Estimates for ideal, clean interfaces

| Formula | Theory | Remark | Interfacial work of separation [J m⁻²] |
|---|---|---|---|
| Ce(001) in contact with C(110) (diamond type) | ML-r2SCAN+rVV10 | this method failed its lab check | 4.3 |
| Ga(010) in contact with W5Si3-type Mo$_5$Si$_3$(101) | ML-r2SCAN+rVV10 | this method has passed no lab check, and failed one on pairs that react | 2.98 |
| cubic LuPd(110)/cubic RuAl(110) interface | ML-r2SCAN+rVV10 | - | 3.55 |
| fcc Pt(111)/trigonal CaMg$_2$Bi$_2$(10$\bar{1}$1) interface | ML-r2SCAN+rVV10 | this method failed a lab check: work of separation | 2.07 |
| bcc Mo(100)/cubic Pd$_3$Sn(110) interface | ML-r2SCAN+rVV10 | - | 4.23 |
| cubic LaSe(100)/wurtz-stannite Cu$_2$ZnSiS$_4$(010) interface | ML-r2SCAN+rVV10 | this method failed a lab check: work of separation | 0.72 |
| bcc W(110)/orthorhombic SrSn(111) interface | ML-r2SCAN+rVV10 | - | 2.44 |
| rhombohedral PtTe(0001)/delafossite PtCoO$_2$(01$\bar{1}$2) interface | ML-r2SCAN+rVV10 | - | 0.92 |
| rhombohedral CuRhO$_2$(10$\bar{1}$1)/chalcopyrite MgGeAs$_2$(001) interface | ML-r2SCAN+rVV10 | - | 2.13 |
| bcc V(100)/monoclinic TiO(201) interface | ML-r2SCAN+rVV10 | - | 3.58 |
| Pt(001) on Ta-ended TaN(10−12) (tungsten carbide structure) | ML-r2SCAN+rVV10 | this method has passed no lab check, and failed one on pairs that react | 5.9 |
| orthorhombic W$_2$C(101)/cubic Nb$_3$Pt(111) interface | ML-r2SCAN+rVV10 | - | 5.47 |
| rhombohedral Ti$_5$Al$_2$C$_3$(0001)/cubic PdCu$_3$(100) interface | ML-r2SCAN+rVV10 | - | 4.59 |
| tetragonal BaMoO$_4$(112)/CdSb-type ZnAs(100) interface | ML-r2SCAN+rVV10 | - | 0.47 |
| cubic NiMnSb(111)/β-W(111) interface | ML-r2SCAN+rVV10 | - | 4.89 |
| cubic ScS(100)/tetragonal SnO$_2$(100) interface | ML-r2SCAN+rVV10 | this method failed a lab check: work of separation | 2.08 |
| Fm-3m SnTe(111) on C2/c LaNbO4(22-1) | ML-r2SCAN+rVV10 | - | 0.51 |
| P63/mmc MnAs(10-10) on P63/mmc NbSe2(0001) | ML-r2SCAN+rVV10 | - | 0.46 |
| hexagonal YB$_2$(10$\bar{1}$1)/tetragonal Zr$_9$S$_2$(001) interface | ML-r2SCAN+rVV10 | - | 2.93 |
| Ir(001) in contact with CrB-type YSi(010) | ML-r2SCAN+rVV10 | this method has passed no lab check, and failed one on pairs that react | 4.02 |
| tetragonal Ta$_5$Si$_3$(110)/orthorhombic CuTe(001) interface | ML-r2SCAN+rVV10 | - | 1.81 |
| Fm-3m PbSe(100) on Fm-3m Ar(110) | ML-r2SCAN+rVV10 | - | 0.14 |
| orthorhombic Cu$_3$Sn(001)/rock-salt ThSe(100) interface | ML-r2SCAN+rVV10 | - | 1.65 |
| fcc Rh(111)/tetragonal LaOBr(001) interface | ML-r2SCAN+rVV10 | this method failed a lab check: work of separation | 0.52 |